Within ML-r2SCAN, rhombohedral Eu$_3$Pt$_7$B$_2$ in R$\bar{3}$m, #166 is found to have a largest intraband plasma frequency of 3.07 eV.
Within ML-r2SCAN, trigonal Ti$_{15}$Zn$_2$Fe$_3$Au$_{10}$ in P$\bar{3}$m1, #164 is found to have a largest intraband plasma frequency of 3.06 eV.
Within ML-r2SCAN, orthorhombic V$_9$P$_7$Ru$_{14}$C$_{15}$ in Pnnm, #58 is found to have a largest intraband plasma frequency of 2.85 eV.
orthorhombic TaVRh in Amm2, #38 was studied in ML-r2SCAN, where its largest intraband plasma frequency equals 2.38 eV.
Within ML-r2SCAN, Tb2DyGa3Fe3Co9 in P4/mmm is found to have a largest intraband plasma frequency of 3.39 eV.
Ti4Mn4VPt8 in P21/c was studied in ML-r2SCAN, where its largest intraband plasma frequency equals 3.40 eV.
Pd14GaSi in P4/mmm was studied in ML-r2SCAN, where its largest intraband plasma frequency equals 4.53 eV.
Within ML-r²SCAN+rVV10, orthorhombic Sr$_4$In$_8$N$_3$O in Amm2, #38 is found to have a largest intraband plasma frequency of 4.20 eV.
Within ML-r2SCAN, HfTiAsP in P-6m2 is found to have a largest intraband plasma frequency of 2.76 eV.
Ba4GaSb8PtRh6 in P-4m2 was studied in ML-r2SCAN, where its largest intraband plasma frequency equals 4.21 eV.
Within ML-r2SCAN, tetragonal MnZn$_4$Cr$_2$Cu$_2$Au$_4$ in P$\bar{4}$m2, #115 is found to have a largest intraband plasma frequency of 5.11 eV.
Within ML-r2SCAN, monoclinic Au$_2$In$_2$B in P2$_1$/m, #11 is found to have a largest intraband plasma frequency of 6.56 eV.
Within ML-r²SCAN+rVV10, Ti2VTe4 in P2/m is found to have a largest intraband plasma frequency of 1.74 eV.
Within ML-r2SCAN, ScPdIn5 in P4/mmm is found to have a largest intraband plasma frequency of 5.73 eV.
trigonal La$_6$Bi$_3$As$_2$PtAu$_9$ in P3m1, #156 was studied in ML-r2SCAN, where its largest intraband plasma frequency equals 1.93 eV.
Within ML-r2SCAN, monoclinic Sc$_4$Ti$_2$C$_5$ in C2/m, #12 is found to have a largest intraband plasma frequency of 2.72 eV.